Note: every value here is a machine-learned estimate of the named method's result; none was calculated or measured. Some random noise has been added.

Checked the ML-estimated r²SCAN segregation energy per dopant atom for an interstitial zinc atom at the buried interface of RhGa-covered Si(100) (remark: an idealized interface) and got about -2.17 eV.
The pairing energy (neutral defects, > 0 is attractive) for a Zr–Pd defect pair (Zr(i)–Pd(Si)) in zinc-blende SiGe (compositionally ordered alloy), according to ML-estimated HSE, is 2.26 eV.
Result for the S_Ge–In_Ge complex in zinc-blende SiGe (F-43m, chemically ordered alloy), ML-estimated HSE level, binding energy E_b (positive = bound) for neutral defects: 1.6 eV.
The ML-estimated r2SCAN+rVV10 prediction for the work of separation after relaxation of the Cd(0001)/polar orthorhombic hafnia-structured ZrO2(100) interface after the addition of phosphorus at 2.6 atoms per nm² (remark: this method failed a lab check: a work of adhesion's change between two substrates) is 0.5 J/m2.
ML-estimated r²SCAN | Ta on Ge(100) with an interstitial scandium atom at the interface (remark: an idealized interface) | interfacial segregation energy | -2.3 eV
The short answer is that the ML-estimated r²SCAN segregation energy per dopant atom for nitrogen on the Si sublattice at the junction of Cr and Si(111) (remark: an idealized interface) is -1.70 eV.
According to ML-estimated r²SCAN, the segregation energy (energy change on moving the dopant from inside the semiconductor to its most stable interface site) for the Mo_i defect placed at the Ca5Ge3 (relaxed from COD 1525750)-on-Si(110) interface (remark: an idealized interface) equals about -2.0 eV.
The ML-estimated HSE number for the E_b (neutral pair from neutral constituents, positive if bound) of a bismuth substitutional paired with an antimony substitutional (BiSi–SbSi) in diamond cubic elemental silicon is about 0.2 eV.
Within ML-estimated HSE, the complex binding energy (positive means attraction) for neutral defects for Y on Ge's site next to interstitial Zr in zinc-blende SiGe (F-43m, an ordered alloy) comes to 2.6 eV.
Q: What is the ML-estimated r²SCAN best-site segregation energy (interface minus semiconductor interior) for the CaGe2/Si(111) heterointerface hosting one titanium atom in an interstitial position (remark: an idealized interface)? A: -0.3 eV.
We consider Si at the Sn position adjacent to Y at the Sn position in α-tin monoxide, for which the ML-estimated HSE binding energy for neutral pair from neutral constituents (isolated defects minus complex) is about 0.6 eV.
The ML-estimated HSE prediction for the binding energy (neutral pair from neutral constituents, positive if bound) of Cl substituting for As paired with interstitial B in CuAu-type In0.5Ga0.5As (modeled as an ordered alloy) is 0.9 eV.
The ML-estimated HSE functional places the binding energy (positive if they attract) (between neutral defects) for a nearest-neighbor O(i)–Ag(i) pair in 2H-WS2 at about 0.53 eV.
